Formula	Symmetry	System	Method	Remark	Result
Re₃B/diamond(001) metal-semiconductor junction	-	-	ML-r2SCAN with HSE06 band edges	this method failed a lab check	electron barrier 4.34 eV
Sc₃Ga on top of amorphous alumina	-	-	ML-DFT (r2SCAN)	a learned potential made the glass; this method failed a lab check	effective work function 3.45 eV
NaHWO₄	Pc	(100)-oriented surface	ML-r2SCAN+rVV10	-	surface energy 0.47 J/m2
zinc selenide/Al₀.₁₈₇₅Ga₀.₈₁₂₅As₀.₅₆₂₅P₀.₄₃₇₅, (110) orientation, at the in-plane lattice constant of GaAs	-	-	ML-HSE06 + spin-orbit coupling	this method failed a lab check	hole barrier from the first layer into the second -0.73 eV